Surrogate-model predictions

Formula  Case  Functional  Migration barrier [eV]
θ-alumina  diffusion of interstitial I, q=+1  ML-estimated r2SCAN  0.36
zircon-type ZrSiO4  diffusion of interstitial vanadium, q=+5  surrogate r2SCAN  0.91